A fitted model's guesses for possibly hypothetical materials:

According to ML-DFT (r2SCAN), a-Si86C10H4 (2.175 g/cm3) (remark: a learned potential made the glass) has a static dielectric constant of 16. According to ML-r2SCAN+U, Sr2CrMoO6 (P21/c) has an estimated band gap of 0.7 eV. At the ML-hybrid DFT (HSE06) level, Rb2GeH6 (Fm-3m) shows an estimated band gap of 2.4 eV. According to ML-r2SCANh, rhombohedral TlSbF6 (R-3m) has a static permittivity of 10. According to ML-r2SCAN+U, monoclinic Re3MnAc3Sr2O18 (Cc) has a mean electron mass of 4 m_e. According to ML-DFT (r2SCAN), monoclinic Al2In5Sc4 (P2/m) has a bulk modulus of 72 GPa. At the ML-DFT (r2SCAN) level, amorphous SiO2/HfO2 with an oxide layer of 75% Po and 25% Ga (remark: a learned potential made the glass; this method failed a lab check; the HfO2 is largely crystalline) shows a threshold shift of -0.72 V. At the ML-r2SCAN+rVV10 level, amorphous Ni63Al23Ge14 oxide (remark: a learned potential made the glass) shows a Young's modulus of 111 GPa. At the ML-r2SCAN+rVV10 level, the Mo-ended SrMoO3 (001)/Rh (111) interface (remark: this method failed a lab check) shows a work of separation of 2.7 J/m². At the ML-DFT (r2SCAN) level, tetragonal Sn2La2O5 (P42/m) shows an electronic permittivity by r2SCAN of 5.3. At the ML-DFT (r2SCAN) level, orthorhombic Y4ScMn14Si7Pd35 (Cmmm) shows a plasma frequency of 2.8 eV. At the ML-DFT (r2SCAN) level, the a-HfSiO4/BiPt interface (remark: a learned potential made the glass) shows a unrelaxed work of separation of 0.2 J/m².